Ca2Zn3Ge [P-6m2]
functional: ML-r2SCAN
mean linear thermal expansion at 300 K: 18 ppm/K

GaTaW₈Se₃S₁₅ [P3̄m1, #164]
functional: ML-r²SCAN+rVV10
hole mass: 1.1 m_e

film of Zr₂Ga on GaSb(110)
functional: ML-r2SCAN
interface energy: 0.3 J/m²

Mg3Sb2 [P-3m1], La on Mg's site, in the growth that favours it most
functional: ML-r²SCAN+rVV10 with HSE06 band edges
remark: further charges may be stable
formation energy with Fermi level in mid gap: 0.6 eV

MgTeO4 [Cmcm], Li on Mg's site
functional: ML-HSE06
remark: further charges may be stable
transition level above valence band (0/-1): 0.9 eV

double-layer TaMn₂Te₃
functional: ML-r²SCAN+rVV10
remark: this method failed a lab check
work of separation: 0.33 J/m²

Tb₂Lu₂AlNi₄Ir [Amm2, #38]
functional: ML-r²SCAN+rVV10
bulk modulus: 113 GPa

a-Sb₄₂Ge₃₃Te₁₃Se₁₂
functional: ML-r2SCAN
remark: a learned potential made the glass
static dielectric constant: 35

ML ZrS₃ contacted by Cu₃Au(111)
functional: ML-r²SCAN+rVV10
unrelaxed work of separation: 1.1 J/m²

Li₄HfGeO₆ [P2, #3], vacancy-mediated Ge self-diffusion, ion charge: 2, path: the easiest
functional: ML-r²SCAN on a learned potential's paths
migration barrier: 1.8 eV

Ca(IO₃)₂·H₂O [C2/c, #15]
functional: ML-r2SCAN
mean electron mass: 1.6 electron masses

Pna21 ZnSiN2(010) on P42/mnm SnO2(100)
functional: ML-r²SCAN+rVV10 with HSE06 band edges
valence offset (film less substrate): 1.3 eV

Ca₃Mo₂Si₃ [P6₃/mcm, #193]
functional: ML-r2SCAN
bulk modulus: 80 GPa

Sr₃Nb₂Mo₃AsO₁₈ [P3̄, #147], 300 K
functional: ML-r²SCAN+U
isotopically pure lattice thermal conductivity: 1.3 W/(m K)

a-Sb₄₆S₃₁Ge₂₃
functional: ML-r²SCAN+rVV10
remark: a learned potential made the glass
formation energy: 0.0 eV/atom

H₂CrF₆ [Fm3̄m, #225]
functional: ML-r²SCAN+U
remark: without LO-TO splitting
top optical phonon: 2675 cm⁻¹